Estimates, from a fitted model

Each compound, then its ML-estimated thermal conductivity [W/(m K)]
LaGe2: 13.7
Er2Yb2Sm2Ge6O21: 3.17
TlPPbO4: 1.18
As2W3O11: 2.81
Ta2Hg0.04Pd0.96S6: 12.7
P4/nmm KSbGeO: 2.02
CeAlRh4: 15.0
Fe0.01Mo0.99: 137